Estimates, from a fitted model

# ML-estimated Debye temperature Θ_D [K]; ML-estimated energy of formation [eV/at.]; ML-estimated bulk modulus [GPa]; ML-estimated highest phonon frequency [cm^-1]
Fe2V 490 -0.12 203 354
Ti7Hf3 [P63/mmc] 300 -0.03 102 204
AsErFeO [P4/nmm] 300 -1.93 101 494
Pb0.74Sn0.2Se0.8Te0.26 170 -0.44 45.7 69.9
AsSZn 280 -0.55 46.1 353
WAsH4C6O5 250 -0.57 15.7 3171
Co1.8Cr0.2FeGe 410 -0.21 204 281
BaZr0.8Mo0.2O3 500 -3.44 155 749
NiO6 340 -0.23 24.2 1161
Fe0.43Ni0.57 [Fm-3m] 420 -0.06 170 288
NbPd2Sn 170 -0.47 155 183
Sr0.1Ba0.9Co1.86P2 360 -0.86 81 368
Cl3O8Ti 260 -0.59 18.3 1079
ClSbZr 220 -1.28 41.7 278
EuSn3Pd 190 -0.66 61 175
Os0.2557Fe0.7672Sb 300 -0.07 111 267
Al3Mn2NiRh2Zr 410 -0.69 156 352
CoNi13 470 -0.02 191 297
Hf2GaC0.65N0.35 380 -0.97 169 621
As6Be6Mn6Sb4Sr3 290 -0.52 52 487
As4Ba3Pr2S16 230 -1.19 31.8 442
AlAu4Lu 190 -0.59 132 242
LuSi3 410 -0.38 100 386
Ga5O12Sc3 630 -2.90 191 776